- Cu5RuO4 in P2/m: ML-r2SCAN heat of formation -0.6 eV atom⁻¹
- crystalline NbYC₂/HfO₂ interface, interfacial oxygen 7 nm⁻²: ML-r2SCAN (remark: a learned potential made the glass) work of separation W_sep without relaxation 2.9 J/m^2
- SrZrN₂ (101̄4) on a SnO₂ (110) substrate: ML-r2SCAN+rVV10 with HSE06 band edges VBM of SrZrN₂ relative to SnO₂ 2.9 eV
- RuAl (110) deposited on β-silicon nitride-type Si₃N₄ (0001): ML-r2SCAN+rVV10 with HSE06 band edges φBn 3.9 eV
- Ga2ZrO5 in Pnma: ML-r2SCAN bulk modulus B0 186 GPa
- Cs3LaBr6 in C2/c: ML-r2SCAN+rVV10 predicted electronic band gap 4.5 eV
- Ca₂SiSe₄ in I4̄2d: ML-r2SCAN electronic dielectric permittivity εel (r2SCAN meta-GGA) 5.7
- IrSi on GaSb(110): ML-r2SCAN interfacial energy 1.0 J/m^2